Q: What does ML-r2SCAN meta-GGA give for Sr₄Li₄Ga₃H₃C₉O₁₂ (P2₁/c) (at 300 K)?
A: The lattice thermal conductivity is 1.68 W/m-K.

Task: estimate the ML-r2SCAN meta-GGA result for Hf₃Mn₂Pt₃O₁₆ (P6₃mc) (at 300 K).
Answer: lattice thermal conductivity 8.1 W/m-K

Task: estimate the ML-r2SCAN meta-GGA result for RaLa₂CoS₅ (I4/mcm) (at 300 K).
Answer: lattice thermal conductivity 1.49 W/m-K

Task: estimate the ML-r²SCAN+rVV10 result for AcNd₇Tl₈S₁₆ (P1̄) (at 300 K).
Answer: lattice thermal conductivity 0.70 W/m-K

Q: What does ML-r2SCAN meta-GGA give for BaV₂O₆ (P2₁/c) (at 300 K)?
A: The lattice thermal conductivity is 2.21 W/m-K.

Task: estimate the ML-r²SCAN+rVV10 result for GaCuTeSe (P312) (at 300 K).
Answer: lattice thermal conductivity 6.5 W/m-K

Task: estimate the ML-r2SCAN meta-GGA result for CaAg₄MgS₄ (P3̄m1) (at 300 K).
Answer: lattice thermal conductivity 0.85 W/m-K

Task: estimate the ML-r2SCAN meta-GGA result for Zr₂CuInS₄ (I4̄) (at 300 K).
Answer: lattice thermal conductivity 1.04 W/m-K

Task: estimate the ML-r²SCAN+U result for AlSnO(BO₃) (Pnma) (at 300 K).
Answer: lattice thermal conductivity 7.8 W/m-K

Q: What does ML-r²SCAN+rVV10 give for anticotunnite Cs₂Se (at 300 K)?
A: The lattice thermal conductivity is 0.40 W/m-K.

Task: estimate the ML-r2SCAN meta-GGA result for CsCr₄GeS₈ (Pm) (at 300 K).
Answer: lattice thermal conductivity 4.9 W/m-K

Q: What does ML-r2SCAN meta-GGA give for IrSiTe (P21/c) (at 300 K)?
A: The lattice thermal conductivity is 27.3 W/m-K.